Surrogate-model predictions

{"formula": "4H-silicon carbide", "sg": "No. 186", "case": "(Bi_C–Fᵢ) defect complex", "xc": "estimated HSE06 hybrid DFT", "binding energy (positive if they attract) (Bi_C(+2) + F_i(-1) → Bi_C–F_i(+1)) [eV]": 1.71}
{"formula": "monoclinic HfO2", "sg": "P21/c", "case": "As on O's site next to Re on Hf's site", "xc": "ML-HSE06 hybrid DFT", "remark": "shallow levels aren't counted", "transition level above valence band (+6/+4) [eV]": 1.4}